Properties predicted by machine learning for real and hypothetical materials

At the ML-r²SCAN level, a (001)-oriented surface of tetragonal MnThO4 in I4_1/a, No. 88 shows an IP of 6.2 eV. At the ML-r2SCAN+rVV10 level, a (001)-oriented surface of orthorhombic Sr5GeP2 in P2_12_12_1, No. 19 shows an IP of 2.5 eV. At the ML-r²SCAN level, a (01-12)-oriented surface of rhombohedral Ca3Ge2O7 in R3, No. 146 shows an IP of 5.5 eV. According to ML-r2SCAN+rVV10, a (100)-oriented surface of orthorhombic ordered Sr0.5Ca0.5TiO3 in Amm2, No. 38 has an IP of 5.1 eV. According to ML-r²SCAN, a (001)-oriented surface of tetragonal Pd2Lu2O7 in P4_32_12, No. 96 has an IP of 5.5 eV. According to ML-r2SCAN+rVV10, a (011)-oriented surface of monoclinic ordered Sr0.5Ca0.5NpO4 in P2/c, No. 13 has an IP of 5.5 eV. At the ML-r²SCAN level, a (213)-oriented surface of tetragonal LaCa2NaF8 in I4/mmm, No. 139 shows an IP of 8.2 eV. At the ML-r2SCAN+rVV10 level, a (110)-oriented surface of cubic Ca3PI3 in I4_132, No. 214 shows an IP of 5.1 eV. According to ML-r2SCAN+rVV10, a (11-20)-oriented surface of rhombohedral AlScZnCaSe5 in R3m, No. 160 has an IP of 5.4 eV. At the ML-r²SCAN level, the (211) surface of Ce2NBr3 in I41/a shows an IP of 4.2 eV. At the ML-r2SCAN+rVV10 level, a (001)-oriented surface of triclinic PdBi14Cl16 in P-1, No. 2 shows an IP of 6.2 eV. According to ML-r2SCAN+U, a (011)-oriented surface of monoclinic MgCl2O6 in P2_1, No. 4 has an IP of 8.1 eV.